Compound; Symmetry; Method; Interband part of Im ε(ω) at a photon energy of 0.5 eV
Sr7Sn3N2; P4/mmm; ML-DFT-r2SCAN; 9.1
Sc3Al3Os4Pd2; R-3m; ML-DFT-r2SCAN; 57